Compound	Symmetry	Method	Predicted band gap [eV]
NiHfO3	R-3	ML-HSE06	5.3
triclinic Hg2NiCsO8	P-1	ML-HSE06	1.9
triclinic Zn3MnBa4Se8	P-1	ML-evGW0	3.2
monoclinic TiPaRbO5	C2/c	ML-HSE06	5.2
Tl2TiO3	P21/m	ML-HSE06	2.3
monoclinic Si15H15F3O	P21	ML-HSE06	3.0
monoclinic B2As3O10	P21/m	ML-HSE06	0.3
Si17H12F12N12	I-4	ML-HSE06	4.5